ML estimates for known or invented materials (not first-principles results).

Within ML-r²SCAN, a neutral bismuth vacancy in SrBiO3 (C2/m, monoclinic) (Bi-rich) is found to have a formation enthalpy of 3.85 eV.
Within ML-r²SCAN, a neutral nitrogen vacancy in HfFe3N3 (I4132, cubic) (N-rich) is found to have a formation enthalpy of 1.42 eV.
A neutral calcium vacancy in Ca6GeO8 (Fm-3m, cubic) (Ca-rich) was studied in ML-r²SCAN, where its formation enthalpy equals 9.17 eV.
Within ML-r²SCAN, a neutral phosphorus vacancy in Mg6SbPN2 (Fm-3m, cubic) (P-rich) is found to have a formation enthalpy of 3.78 eV.